Surrogate-model predictions

| formula | space group | case | theory | result |
|---|---|---|---|---|
| theta-alumina | C2/m | calcium–carbon complex (Ca_Al–C_O) | ML-estimated HSE06 hybrid DFT | E_bind (positive = bound) for C_O⁴⁺ + Ca_Al⁻ → (C_O-Ca_Al)³⁺ 3.53 eV |
| zincblende Si₀.₅Ge₀.₅ | F4̄3m | vacancy–bismuth complex (V_Ge–Bi_Si), long-range-ordered alloy | ML-HSE06 hybrid DFT | E_bind (positive = bound) for neutral defects 2.32 eV |
| 4H-silicon carbide | - | copper–aluminum complex (Cuᵢ–Al_C) | estimated HSE06 hybrid DFT | E_bind (positive = bound) for Al_C⁺ + Cuᵢ⁺ → (Al_C-Cuᵢ)²⁺ 0.37 eV |
| w-aluminum nitride | - | antimony–oxygen complex (Sb_Al–O_N) | estimated HSE06 hybrid DFT | E_bind (positive = bound) for O_N⁻ + Sb_Al²⁻ → (O_N-Sb_Al)³⁻ 2.27 eV |